{"formula": "NdScO3", "sg": "Ibca", "case": "neutral Sc vacancy, Sc-rich", "xc": "ML-DFT-r2SCAN", "defect formation energy [eV]": 13.03}
{"formula": "amorphous SiO₂/HfO₂ with a mixed-oxide dipole layer (75% La, 25% Sn)", "xc": "ML-DFT-r2SCAN", "remark": "a learned potential made the glass; this method failed a lab check; the HfO2 is largely crystalline", "ΔVT [V]": -0.525}